Estimates for ideal, clean interfaces

Compound  Functional  Ideal work of separation (W_sep) [J m-2]
P41212 TeO2(101) on I41/amd TbPO4(110)  estimated r²SCAN+rVV10  0.6
Pnma CuSbS2(001) on P-3m1 BaMg2Bi2(10-11)  estimated r²SCAN+rVV10  0.5
SnSe (111) [Cmcm]/cubic SrO (100)  estimated r²SCAN+rVV10  0.7
tetragonal Zr3Te (110)/WC-type MoP (0001)  estimated r²SCAN+rVV10  4.9